Output of a DFT surrogate for known or invented materials (not first-principles results).

[ML-r2SCANh] MgSc2O4 in P-1: heat of formation = -3.58 eV atom⁻¹